Machine-learning estimates, not calculations

compound	functional	remark	work of separation [J/m2]
Ta5Si3(110) (I4/mcm)/Al(111) (Fm-3m)	ML-r2SCAN+rVV10	-	3.51
Fe3Al2Si4(001) (Cmcm)/RbSmS2(0001) (R-3m)	ML-r2SCAN+rVV10	this method failed a lab check: work of separation	0.35
CoGa(110) (Pm-3m)/AgScSe2(10-10) (P-3m1)	ML-r2SCAN+rVV10	this method failed a lab check: work of separation	1.27
Pbcn FeAl3Si2(110) on Fm-3m Mg2Sn(111)	ML-r2SCAN+rVV10	this method failed a lab check: work of separation	1.34
Ni3P(110) (I-4)/TmIn3(100) (Pm-3m)	ML-r2SCAN+rVV10	-	2.46
MnPt(001) (P4/mmm)/CaMg2Bi2(0001) (P-3m1)	ML-r2SCAN+rVV10	this method failed a lab check: work of separation	1.79
P21/m TiS3(10-1) on Fd-3m Si(110)	ML-r2SCAN+rVV10	-	1.64
P63/mmc Ti3SiC2(0001) on I4/mmm XeF2(101)	ML-r2SCAN+rVV10	this method failed a lab check: work of separation	6.48
Pnma Sr2Si(001) on I4/mmm SrO2(001)	ML-r2SCAN+rVV10	-	1.39
Fm-3m CoSi2(110) on R-3m NaN3(01-12)	ML-r2SCAN+rVV10	this method failed a lab check: work of separation	0.46
Li(100) (Im-3m)/BaSe(100) (Fm-3m)	ML-r2SCAN+rVV10	this method failed a lab check: work of separation	0.48
InSe(0001) (P-6m2)/Sr2PdO3(001) (Immm)	ML-r2SCAN+rVV10	-	0.44